Task: estimate the ML-r2SCAN+rVV10 result for the neutral I vacancy (V_{I}) in trigonal Pd4SbTe6I in P3m1 (under iodine-rich conditions).
Answer: E_f 1.51 eV

Task: estimate the ML-r2SCAN+rVV10 result for the neutral Br vacancy (V_{Br}) in tetragonal Tl4BeBr6 in P4/mnc (under bromine-rich conditions).
Answer: E_f 3.11 eV